Properties predicted by machine learning for possibly hypothetical materials:

When AlNbO4 (Pbcn) is calculated with ML-r²SCAN, the electron effective mass is 1.7 m₀. We ran ML-r2SCAN+U on Bi2SnF8 (C2/m) and found that its electron effective mass is 1.1 m₀. When Rb₃SBrCl₆ (#156) is calculated with ML-r2SCAN+rVV10, the electron effective mass is 1.1 m₀. When In₂PbCaO₆ (#146) is calculated with ML-r²SCAN, the electron effective mass is 0.3 m₀. We ran ML-r2SCAN+rVV10 on C₅H₂SO₅ (#33) and found that its electron effective mass is 7 m₀. When Ag₃Mg₆Cs₆H₁₄Cl₇ (#139) is calculated with ML-r²SCAN, the electron effective mass is 0.6 m₀. When AlBiSn2O7 (C2) is calculated with ML-r²SCAN, the electron effective mass is 0.8 m₀. We ran ML-r2SCAN+rVV10 on K2VSe8 (R-3m) and found that its electron effective mass is 1.8 m₀. We ran ML-r²SCAN on AlCuCa₂O₃S (#129) and found that its electron effective mass is 0.4 m₀. When Sc2Tl2TeSO12 (P1) is calculated with ML-r²SCAN, the electron effective mass is 0.6 m₀. When PbCaNa₂Cl₆ (#146) is calculated with ML-r2SCAN+rVV10, the electron effective mass is 1.8 m₀. We ran ML-r²SCAN on BaSr3S4O12 (P1) and found that its electron effective mass is 4 m₀. When Se13H10N2Cl6S (P1) is calculated with ML-r2SCAN+rVV10, the electron effective mass is 1.8 m₀. When BiFe2SbO8 (Imm2) is calculated with ML-r2SCAN+U, the electron effective mass is 0.3 m₀. When Cs2NaBP2 (C2/m) is calculated with ML-r2SCAN+rVV10, the electron effective mass is 0.9 m₀. When Nb₈LuSr₂Ba₂BO₂₇ (#15) is calculated with ML-r²SCAN, the electron effective mass is 1.8 m₀. When PuH₂I₆ (#15) is calculated with ML-r2SCAN+rVV10, the electron effective mass is 17 m₀. We ran ML-r2SCAN+rVV10 on CeBaLiTe₃ (#63) and found that its electron effective mass is 0.9 m₀. We ran ML-r²SCAN on BiRaKO₄ (#107) and found that its electron effective mass is 0.5 m₀. We ran ML-r2SCAN+rVV10 on C₁₀H₈CuN₂O₆V₂ (#2) and found that its electron effective mass is 20 m₀. When KVOF4 (P21/c) is calculated with ML-r²SCAN, the electron effective mass is 30 m₀. We ran ML-r²SCAN on La₄O₉B₂ (#14) and found that its electron effective mass is 2.5 m₀. We ran ML-r2SCAN+U on TcMn₂Ti₉BaO₂₂ (#7) and found that its electron effective mass is 12 m₀. We ran ML-r²SCAN on Bi₂₀Nb₃Ta₂Br₂Cl₃O₄₀ (#8) and found that its electron effective mass is 0.6 m₀.